formula, space group, theory, static relative permittivity
SrMnS2, P21/c, ML-DFT (r2SCAN), 11.4
hexagonal YInS₂, #194, ML-DFT (r2SCAN), 46.0